{"formula": "IrLu6O12", "sg": "R-3", "xc": "ML-DFT-r2SCAN", "cV(298 K) [J/(g K)]": 0.26}
{"formula": "CsNNa2O3", "sg": "I4cm", "xc": "ML-DFT-r2SCAN", "crystal density [g/cm3]": 3.2}